Estimates, from a fitted model

# ML-estimated modulus of compression [GPa]
SrCr2Te4 is 45.2
Cd2Si is 63
LiNi(SeO4)F is 64
SrAg2S4N4 is 30.2
CaSbFeF is 65
SrSm2Ga2O7 is 159
Ba2TcO4 is 110
GdPb2IrO6 (P21/c, no. 14) is 132
Rh0.09Nb0.91 is 191
YP12Rh4 is 164
Fe2.98Ge0.03Sn0.97 (P63/mmc) is 107
Ta0.8W0.2B is 316
Ge1.01Se0.06Te0.94 is 36.3
Rb1.8Cs0.2SBr6 is 14.9
Ga2W is 160
FeN2 is 233